Machine-learning estimates, not calculations

TaN(11-20) (P-62m)/tetragonal FePt(101) junction / ML-estimated r²SCAN+rVV10 / ideal work of separation: 1.82 J/m2
P4/mmm CuAu(001) on P4/nmm PbBrF(001) / ML-estimated r²SCAN+rVV10 (remark: this method failed a lab check: work of separation) / ideal work of separation: 0.69 J/m2
B2 NdCd(100)/hexagonal WC(10-10) junction / ML-estimated r²SCAN+rVV10 / ideal work of separation: 3.5 J/m2
NaCl-type InTe(110)/orthorhombic Ir2Si(010) junction / ML-estimated r²SCAN+rVV10 / ideal work of separation: 1.93 J/m2
high-temperature hexagonal BaAl2O4(0001)/orthorhombic InS(010) junction / ML-estimated r²SCAN+rVV10 / ideal work of separation: 1.1 J/m2
P63/mmc Mg(0001) on Fm-3m Yb(100) / ML-estimated r²SCAN+rVV10 / ideal work of separation: 1.42 J/m2
Fm-3m Pb(111) on P63/mcm Ti5Si3(0001) / ML-estimated r²SCAN+rVV10 / ideal work of separation: 2.01 J/m2
P42/nmc Nb4O5(201) on Fd-3m Si(111) / ML-estimated r²SCAN+rVV10 (remark: this method failed a lab check: work of separation) / ideal work of separation: 2.08 J/m2
tetragonal WB(001)/monoclinic Ni3Sn4(20-1) junction / ML-estimated r²SCAN+rVV10 / ideal work of separation: 2.9 J/m2
NaCl-type PaAs(100)/cubic Pd3Sn(111) junction / ML-estimated r²SCAN+rVV10 / ideal work of separation: 2.43 J/m2
monoclinic SrBiO3(011)/SiC(111)B (F-43m) junction / ML-estimated r²SCAN+rVV10 / ideal work of separation: 2.65 J/m2
high-temperature hexagonal BaAl2O4(0001)/monoclinic ZnSiO3(100) junction / ML-estimated r²SCAN+rVV10 / ideal work of separation: 2.01 J/m2